Machine-learning estimates, not calculations

## Ge (Fd-3m), Cd migration by the interstitial mechanism, diamond-cubic, charge 0
ML-predicted r2SCAN results
migration energy: 0.83 eV

## CoSi2 (Fm-3m), Na migration by the vacancy mechanism, fluorite-type, on Si's site, paired with a vacancy of Si
surrogate r2SCAN results
migration barrier: 2.33 eV

## fcc Al, Cu_Al + V_Al complex
surrogate r2SCAN results
migration barrier: 0.78 eV

## GaP (F-43m), Sn migration by the interstitial mechanism, zinc-blende, charge 0
ML-estimated r2SCAN results
migration barrier: 0.83 eV

## zinc-blende AlAs, interstitial Si in the -2 charge state
estimated r2SCAN results
migration energy: 1 eV

## CdTe (F-43m), interstitial N atoms in the 0 charge state, zinc-blende
ML-predicted r2SCAN results
rate-limiting migration barrier: 0.79 eV

## BAs (F-43m), +3 state of diffusing Y interstitials, zinc-blende
ML-r2SCAN results
rate-limiting migration barrier: 2.49 eV

## SiC (P63mc), migration of interstitial Lu, 4H, charge +3
ML-estimated r2SCAN results
long-range migration barrier: 2.48 eV

## HfO2 (P21/c), interstitial Se atoms [0], monoclinic
surrogate r2SCAN results
migration barrier: 2.18 eV

## Y3Al5O12, +2 state of interstitial Hf atoms, garnet
ML-predicted r2SCAN results
migration barrier: 1.37 eV

## TiO2 (P42/mnm), +4 state of the interstitial Pt atom, rutile
ML-predicted r2SCAN results
migration barrier: 1.59 eV

## Y2O3, As_O + V_O complex in charge state +3, bixbyite
ML-estimated HSE06 results
activation energy for migration: 2.11 eV

## Cu2O (Pn-3m), interstitial manganese diffusion, cuprite, charge +2
ML-HSE06 results
energy barrier for diffusion (excluding formation): 0.28 eV

## AlN, Ag in interstitial configuration in charge state 0, wurtzite
ML-r2SCAN results
rate-limiting migration barrier: 0.47 eV

## zinc-blende InP, diffusing Ti interstitials in charge state +1
ML-predicted r2SCAN results
hopping barrier for long-range diffusion: 1.3 eV

## β-Ga2O3, Ta on Ga moving with a neighbouring V_Ga in the -1 charge state
ML-estimated r2SCAN results
long-range migration barrier: 2.66 eV

## HfSiO4, interstitially diffusing Pd, q = +3, zircon-type
ML-r2SCAN results
kinetic barrier to long-range diffusion: 0.88 eV

## Au (Fm-3m), He(i), fcc
surrogate r2SCAN results
hopping barrier for long-range diffusion: 0.13 eV

## SrTiO3 (I4/mcm), Ni interstitial, q = +3, tetragonal
ML-predicted HSE06 results
activation energy for migration: 1.63 eV

## bixbyite Sc2O3, +3 state of Cl substituting O and migrating via a O vacancy
ML-estimated r2SCAN results
migration enthalpy: 1.76 eV

## CaF2 (Fm-3m), As_i carrying total charge +1, fluorite-type
ML-estimated r2SCAN results
migration barrier: 1.24 eV

## GeO2 (P3121), W interstitial in charge state +1, α-quartz
surrogate HSE06 results
migration barrier: 1.45 eV

## SnO, diffusing Be interstitials [+2], tetragonal
surrogate HSE06 results
migration enthalpy: 0.63 eV

## ZnTe (F-43m), migration of interstitial As, zinc-blende, charge +3
ML-HSE06 results
hopping barrier for long-range diffusion: 1.16 eV